Os3MoZr2 (P-3m1) by ML-r2SCAN+rVV10 -> bulk modulus 257 GPa
fcc Au, Ga at infinite dilution by ML-r2SCAN -> solution enthalpy referenced to the pure solute element -0.22 eV
LuS(100) [Fm-3m] contact to SrS(100) [Fm-3m], fit 2 by ML-r2SCAN+rVV10 with HSE06 band edges (remark: this method failed a lab check) -> E_c − E_F at the interface 0.14 eV
GaAs/Si0.96875Sn0.03125 heterojunction on Ge(110) by ML-HSE06 + spin-orbit coupling (remark: this method failed a lab check) -> valence band step from the second layer to the first layer 0.00 eV
interface between RhBi2 and GaN(000-1) by ML-r2SCAN -> areal energy density of the interface 1.71 J/m2
Pbam Ru5Si3(110) on Pnma CaSnO3(010) by ML-r2SCAN+rVV10 (remark: this method failed a lab check) -> work of separation 2.39 J/m2
Bi4La3K8BO16(10-1) surface (P2/m) by ML-r2SCAN+rVV10 -> ionisation energy 3.79 eV
In2AsP (R3m), Sn on In's site by ML-r2SCAN+rVV10 with HSE06 band edges (remark: further charges may be stable) -> (1+/0) charge transition level above the VBM 0.83 eV
YTaO4(010) [P2/c]/Cd(10-10) [P63/mmc], fit 2 by ML-r2SCAN+rVV10 (remark: this method failed a lab check) -> work of separation 0.51 J/m2
Y6CaS6C2 (Fm-3m) by ML-r2SCAN -> shear modulus G 57 GPa
amorphous silicon barium lanthanum oxynitride (Ba/(Si+Ba+La) = 0.14, La/(Si+Ba+La) = 0.08, N/(N+O) = 0.35) by ML-r2SCAN+rVV10 (remark: a learned potential made the glass) -> formation energy per atom -2.39 eV/atom
In0.75Ga0.25As/GaSb heterojunction on InAs(110) by ML-HSE06 + spin-orbit coupling (remark: this method failed a lab check) -> conduction band step from the first layer to the second layer 1.02 eV
Hf3Bi gate electrode on a-ZrO2 by ML-r2SCAN (remark: a learned potential made the glass; this method failed a lab check) -> metal gate effective work function 3.64 eV
HfO2 (P21/c), Nb on Hf's site, in the growth that favours it most by ML-r2SCAN with HSE06 band edges (remark: further charges may be stable) -> formation energy for E_F in the middle of the band gap 0.23 eV
HfH5P4 (C2/m) by ML-r2SCAN -> ω_p 2.21 eV
KZn6O8 (P4/nmm) by ML-r2SCAN+U -> estimated energy gap 0.00 eV
a-SiO2/(Ge,Mo)O_x/a-HfO2 (Ge:Mo = 50:50 in the interlayer) by ML-r2SCAN (remark: a learned potential made the glass; this method failed a lab check; the HfO2 is largely crystalline) -> threshold voltage shift -0.189 V
amorphous Hf0.43Al0.34La0.23O1.72 by ML-r2SCAN+rVV10 (remark: a learned potential made the glass) -> mass density (ρ) 6.86 g/cm^3
NaTaBr6 (Amm2) by ML-r2SCAN+rVV10 -> m_e* 1.88 m_e
AlP/Al0.25Ga0.75As0.4375P0.5625 heterojunction on Al0.5Ga0.5As(110) by ML-HSE06 + spin-orbit coupling (remark: this method failed a lab check) -> valence band step from the second layer to the first layer -0.61 eV
Ra4As2O (I4/mmm) by ML-r2SCAN+rVV10, averaged at 300 K -> avg. m_h* 0.49 m_e
interface between Ta and InGaAs2(110) by ML-r2SCAN -> areal energy density of the interface 0.25 J/m2
Ga6Sn4Cu6P12S (I-43m) by ML-r2SCAN -> estimated energy gap 0.63 eV
AlCo2Ta2As (I-42d) by ML-r2SCAN -> static dielectric constant ε_0 29.6
BaMgC2O6 (R-3c), Si-on-Mg substitution (Si_Mg) by ML-HSE06 (remark: further charges may be stable) -> (1+/0) charge transition level above the VBM 4.10 eV
LiSb3O6(010) surface (Cmmm) by ML-r2SCAN+rVV10 -> ionisation energy 5.51 eV
PbSrO3 (Pnma), neutral vacant Pb site (Va_Pb), Pb-rich chemical potentials by ML-r2SCAN -> formation enthalpy 6.91 eV
Ni3Ta3B8(111) surface (Pmm2) by ML-r2SCAN -> workfunction 4.63 eV
Mg4Y3Ca (P4/mmm) by ML-r2SCAN -> formation energy per atom -0.10 eV/atom
ZnSi2 (P6222), Si–Zn antisite pair, charge: 0 by ML-r2SCAN -> E_f (close antisite pair) 0.57 eV
Al3Zn8Ba3 (Immm) by ML-r2SCAN -> formation energy per atom -0.18 eV/atom
La2Br5 (P21/m) by ML-HSE06 -> estimated energy gap 1.16 eV